# ML estimates for materials that may not exist (not first-principles results)

[ML-r²SCAN with HSE06 band edges] RuSrH8 (I4mm), Mo_H (remark: further charges may be stable): (-1/0) charge transition level above the VBM = 3.1 eV
[ML-r²SCAN+U] CrNiAg2F7 (P2221): hole eff. mass = 15 m0
[ML-r²SCAN with HSE06 band edges] NbAl3Mg3Si2O14 (P321), N_Nb (remark: further charges may be stable): (0/+1) charge transition level above the VBM = 1.3 eV
[ML-r²SCAN] amorphous W57Si43 oxide (remark: a learned potential made the glass): zero-frequency dielectric constant = 7.0
[ML-PBEsol + spin-orbit coupling] IrHf2 (P-3m1): intrinsic resistivity at 300 K = 40 micro-ohm cm
[ML-HSE] MgCsTeF (Cmcm): predicted bandgap = 3.5 eV
[an ML model of a dielectric-dependent hybrid + spin-orbit coupling] LaAl0.75Y0.25O3/strontium stannate heterojunction on a (001) SrSnO3 substrate (remark: this method failed a lab check): valence band step from the second layer to the first layer = 0.7 eV
[ML-r²SCAN] InAu2Y (P63/mmc): αV/3 at 300 K = 15 ppm/°C
[ML-r²SCAN+D3] Ga13Te39Se48 glass (remark: a learned potential made the glass): predicted E_gap (excl. tail states) = 1.1 eV
[ML-r²SCAN] NbLiF6 (01-12) (R-3): E_surf = 0.2 J m⁻²
[ML-r²SCAN+rVV10 with HSE06 band edges] strontium sulfide (100) deposited on potassium lutetium sulfide (10-14): valence band step from the substrate to the film = -0.2 eV
[ML-r²SCAN with HSE06 band edges] TiO2 (P21/c), vanadium dopant on a Ti site, in the growth limit that most favours this defect (remark: further charges may be stable): midgap formation energy = 0.4 eV
[ML-r²SCAN+rVV10] Im-3m Li(110) on Pnma Sb2Se3(100) (remark: this method failed a lab check): work of separation (WoS) = 1.9 J m⁻²
[an ML model of an optimally tuned hybrid with spin-orbit coupling] Al2SiTe (I-42d): predicted bandgap = 1.6 eV
[ML-r²SCAN] GaGe3I5H4 (P-3): ε_elec from r2SCAN = 5.7
[ML-r²SCAN and HSE06] Cr6Zn3V2MgS16 (R3m): ion-clamped dielectric constant = 7.3
[ML-r²SCAN+rVV10 with HSE06 band edges] tungsten (110) contact to α-In2Se3 monolayer (octahedral indium down) (remark: this method failed a lab check): Schottky barrier Φn = 0.2 eV
[ML-r²SCAN+rVV10] Mn2Au (110)/silver hexafluorotantalate (001) junction (remark: this method failed a lab check): work of separation (WoS) = 0.9 J m⁻²
[ML-r²SCAN+rVV10] silver (111)/platinum digermanide (110) junction (remark: this method failed a lab check): work of separation (WoS) = 1.7 J m⁻²
[ML-r²SCAN] Pd4LaGe2 (100) (P42/mnm): E_surf = 1.3 J m⁻²
[ML-GW (G0W0 from r²SCAN)] TlC3H2S (P-1): predicted bandgap = 3.0 eV
[ML-r²SCAN] Fe5InHf2Ge (11-2) (P1): electron work function = 4.3 eV
[ML-r²SCAN on a learned potential's paths] Ti3RuO8 (Immm), O migration by the vacancy mechanism, path: the easiest: migration energy barrier = 1.1 eV
[ML-r²SCAN] Bi2SeS2 (P321): ion-clamped dielectric constant = 13